Estimates from a network trained on simulations for possibly hypothetical materials (not calculations).

[ML-r²SCAN+rVV10 with HSE06 band edges] I41/a BaMoO4(001)/Fd-3m La2Zr2O7(110) heterojunction: valence band discontinuity ΔEv (positive if higher in BaMoO4) = -1.0 eV
[ML-r²SCAN+rVV10 with HSE06 band edges] Pca21 HfO2(210)/P63/m PrBr3(11-20) heterojunction (remark: 4f levels left out): valence band discontinuity ΔEv (positive if higher in HfO2) = 0.2 eV
[ML-r²SCAN+rVV10 with HSE06 band edges] P-4m2 HgCdTe2(100) [zincblende (110)] on Pna21 CdP2(100): valence band discontinuity ΔEv (positive if higher in HgCdTe2) = 0.2 eV
[ML-r²SCAN+rVV10 with HSE06 band edges] P-3m1 BaMg2As2(0001)/P-3m1 CaMg2Sb2(0001) heterojunction, coincidence cell 2: valence band discontinuity ΔEv (positive if higher in BaMg2As2) = -0.6 eV
[ML-r²SCAN+rVV10 with HSE06 band edges] I4/m Ga2Te5(101) on F-43m CdS(100): valence band discontinuity ΔEv (positive if higher in Ga2Te5) = 0.9 eV
[ML-r²SCAN+rVV10 with HSE06 band edges] Ibam SiS2(100)/C2/m MnPS3(001) heterojunction: valence band discontinuity ΔEv (positive if higher in SiS2) = -0.2 eV
[ML-r²SCAN+rVV10 with HSE06 band edges] C2/c Y2SiO5(10-1)/P21 HfZrO4(102) [ferroelectric hafnia (210)] heterojunction, coincidence cell 2: valence band discontinuity ΔEv (positive if higher in Y2SiO5) = -0.4 eV
[ML-r²SCAN+rVV10 with HSE06 band edges] Fm-3m ZrO2(111)/P21/m V2O5(001) heterojunction: valence band discontinuity ΔEv (positive if higher in ZrO2) = 1.9 eV
[ML-r²SCAN+rVV10 with HSE06 band edges] P4/nmm PrOBr(001)/P21/m ZrSe3(001) heterojunction (remark: 4f levels left out): valence band discontinuity ΔEv (positive if higher in PrOBr) = -1.8 eV
[ML-r²SCAN+rVV10 with HSE06 band edges] Fm-3m PbTe(100)/P63/mmc InGaO3(10-12) heterojunction: valence band discontinuity ΔEv (positive if higher in PbTe) = 3.4 eV
[ML-r²SCAN+rVV10 with HSE06 band edges] F-43m GaAs(110) on C2/m Ga2O3(100), fit 2: valence band discontinuity ΔEv (positive if higher in GaAs) = 2.8 eV
[ML-r²SCAN+rVV10 with HSE06 band edges] Fm-3m NaI(100)/I-42d CuGaSe2(110) heterojunction: valence band discontinuity ΔEv (positive if higher in NaI) = -1.3 eV
[ML-r²SCAN+rVV10 with HSE06 band edges] P63/mmc InGaO3(10-12)/Pm-3m BaSnO3(100) heterojunction: valence band discontinuity ΔEv (positive if higher in InGaO3) = -0.7 eV
[ML-r²SCAN+rVV10 with HSE06 band edges] Fm-3m Mg2Si(110)/Immm Rb2PtS2(011) heterojunction, coincidence cell 2: valence band discontinuity ΔEv (positive if higher in Mg2Si) = 1.6 eV
[ML-r²SCAN+rVV10 with HSE06 band edges] P43212 Y2Ge2O7(100)/P3121 BaZnO2(10-10) heterojunction: valence band discontinuity ΔEv (positive if higher in Y2Ge2O7) = -1.8 eV
[ML-r²SCAN+rVV10 with HSE06 band edges] P63/mmc MoSe2(0001) on I-42d CuInS2(110): valence band discontinuity ΔEv (positive if higher in MoSe2) = 0.3 eV